According to ML-RPBE, a (110)-oriented surface of cubic SnSi in F-43m has an adsorption energy of COOH by RPBE of -0.6 eV.

According to an ML model of the study of adsorption in HSE06 (starting from r2SCAN+rVV10's structures), a (112)-oriented surface of orthorhombic RbCoUS3 in Cmcm has an adsorption energy of H by HSE06 of -0.1 eV.

At the ML-RPBE level, the (11-21) surface of Ta7WSi16 in P3121 shows an adsorption energy of CO by RPBE of -1.6 eV.

According to ML-r2SCAN, a (100)-oriented surface of tetragonal Ti3AlGeSi4 in I41/amd has an adsorption energy of H by r2SCAN of -0.6 eV.

At the ML-RPBE level, a (0001)-oriented surface of rhombohedral Sr4CN in R-3m shows an adsorption energy of H by RPBE of -0.7 eV.

At the ML-RPBE level, a (10-11)-oriented surface of rhombohedral Y2Fe3Ru in R-3m shows an adsorption energy of C by RPBE of 1.3 eV.

At the ML model of the study of adsorption in HSE06 (starting from r2SCAN's structures) level, the (100) surface of ZrMn2P2 in I4/mmm shows an adsorption energy of NH3 by HSE06 of -1.2 eV.

According to ML-RPBE, a (010)-oriented surface of orthorhombic Cu3Bi in Cmcm has an adsorption energy of CO by RPBE of -0.4 eV.

According to ML-BEEF-vdW, on RPBE's structures, a (0001)-oriented surface of trigonal Pt3Co2 in P-3m1 has an adsorption energy of CH3 by BEEF-vdW of 1.0 eV.

At the ML model of the study of adsorption in HSE06+D4 (starting from r2SCAN's structures) level, the (2-1-11) surface of SnGaAl in P3212 shows an adsorption energy of O by HSE06+D4 of -1.1 eV.

At the ML-RPBE level, a (210)-oriented surface of orthorhombic InVZn in Pnma shows an adsorption energy of H by RPBE of -0.4 eV.

At the ML-BEEF-vdW, on RPBE's structures level, a (0001)-oriented surface of hexagonal Zr5Pb3Sb in P63/mcm shows an adsorption energy of H by BEEF-vdW of -1.0 eV.

At the ML-RPBE level, a (211)-oriented surface of cubic Nb3Tc in Pm-3n shows an adsorption energy of O by RPBE of -2.4 eV.

At the ML-RPBE level, a (112)-oriented surface of tetragonal Pt2CrNi in I4/mmm shows an adsorption energy of H by RPBE of -0.4 eV.

At the ML model of the study of adsorption in HSE06+D4 (starting from r2SCAN's structures) level, the (010) surface of EuSn in Cmcm shows an adsorption energy of S by HSE06+D4 of -2.0 eV.

According to ML-RPBE, a (0001)-oriented surface of hexagonal Ni3AlC2 in P63/mmc has an adsorption energy of F by RPBE of -0.8 eV.